Q: What does ML-DFT-HSE06 give for amorphous Si14Zr8Te66Se12 (remark: a learned potential made the glass)?
A: The predicted band gap excluding tail states is 1.53 eV.

Task: estimate the ML-r2SCAN+D3 result for a-As-S-Ge-Sb-Se (28 at.% S, 16 at.% Ge, 13 at.% Sb and 6 at.% Se, balance As) (remark: a learned potential made the glass).
Answer: predicted band gap excluding tail states 1.43 eV

Task: estimate the ML-r2SCAN+D3 result for a-Ge-Sb-Se-Te (24 at.% Sb, 21 at.% Se and 9 at.% Te, balance Ge) (remark: a learned potential made the glass).
Answer: predicted band gap excluding tail states 1.09 eV

Task: estimate the ML-DFT-HSE06 result for amorphous As20Sb26Si7Te47 (remark: a learned potential made the glass).
Answer: predicted band gap excluding tail states 1.34 eV

Q: What does ML-DFT-HSE06 give for amorphous Si44Ta41Al15 oxynitride with 24% N (remark: a learned potential made the glass)?
A: The predicted bandgap with tail states is 3.58 eV.

Q: What does ML-DFT-HSE06 give for a-Te-Sb-As (11 at.% Sb and 5 at.% As, balance Te) (remark: a learned potential made the glass)?
A: The predicted band gap excluding tail states is 1.08 eV.

Q: What does ML-DFT-r2SCAN give for amorphous aluminum yttrium silicon tantalum oxide (Y/(Al+Y+Si+Ta) = 0.3, Si/(Al+Y+Si+Ta) = 0.15, Ta/(Al+Y+Si+Ta) = 0.05) (remark: a learned potential made the glass)?
A: The predicted bandgap with tail states is 4.32 eV.

Q: What does ML-DFT-r2SCAN give for a-TaSiAlON (16.2 at.% Ta, 13.8 at.% Si, 5.3 at.% Al, 42.1 at.% O and 22.7 at.% N) (remark: a learned potential made the glass)?
A: The predicted bandgap with tail states is 2.49 eV.

Q: What does ML-DFT-r2SCAN give for amorphous Mg58Si32Ti10 oxide (remark: a learned potential made the glass)?
A: The predicted bandgap with tail states is 3.42 eV.

Task: estimate the ML-DFT-HSE06 result for amorphous Mg61Si28Al11 oxide (remark: a learned potential made the glass).
Answer: predicted bandgap with tail states 5.06 eV

Q: What does ML-DFT-HSE06 give for amorphous Si97Sr3 oxynitride with 13% N (remark: a learned potential made the glass)?
A: The predicted bandgap with tail states is 4.92 eV.

Task: estimate the ML-DFT-r2SCAN result for amorphous aluminum calcium silicon oxide (Ca/(Al+Ca+Si) = 0.21, Si/(Al+Ca+Si) = 0.1) (remark: a learned potential made the glass).
Answer: predicted bandgap with tail states 4.13 eV

Q: What does ML-DFT-HSE06 give for amorphous silicon tantalum lanthanum oxide (Ta/(Si+Ta+La) = 0.34, La/(Si+Ta+La) = 0.19) (remark: a learned potential made the glass)?
A: The predicted bandgap with tail states is 5.22 eV.

Task: estimate the ML-DFT-r2SCAN result for amorphous Si46Al25Mg22Ta7 oxynitride with 26% N (remark: a learned potential made the glass).
Answer: predicted bandgap with tail states 3.28 eV

Task: estimate the ML-DFT-HSE06 result for a-Se-Ge-Te-Mg (28 at.% Ge, 21 at.% Te and 12 at.% Mg, balance Se) (remark: a learned potential made the glass).
Answer: predicted band gap excluding tail states 1.91 eV

Q: What does ML-DFT-r2SCAN give for amorphous Si52Al31Sc12Sr5 oxynitride with 30% N (remark: a learned potential made the glass)?
A: The predicted bandgap with tail states is 3.25 eV.